At the ML-DFT (r2SCAN) level, LaIr2 (Fd-3m) shows a resistivity ρ at 300 K of 64 μΩ·cm.
At the ML-DFT (r2SCAN) level, the (001) surface plane of In2 O1 Y3 (P4/nmm, no. 129) shows a γ_surf of 0.7 J/m².
According to ML-DFT (r2SCAN), the O-terminated diamond(111)–zirconium digermanide interface has an interface energy E_int of -5.1 J/m².
According to ML-DFT (r2SCAN), B24 Ga1 Si20 Zr30 (P3m1, no. 156) has an estimated bandgap energy of 0.0 eV.